Learned estimates of DFT results for known or invented materials:

With ML-r²SCAN+rVV10, we obtain for TiSnSe4 in #10 a ratio of bulk to shear moduli (K/G) of 1.97.
With ML-r2SCAN, we obtain for NaLaMgWO6 in #4 a constant-volume specific heat (Cv, 298 K) of 0.419 J g⁻¹ K⁻¹.
Calculations on HfIr2 in #194 with ML-r2SCAN yield a VLT (10 nm film) of 13.6 %.
Calculations on a N-for-O substitution in Li4AsNb3O12 in #146 (in the growth that favours it most) with ML-r²SCAN with HSE06 band edges (remark: further charges may be stable) yield a defect formation energy ΔHD,q (q = 0, EF = EV) of 4.13 eV.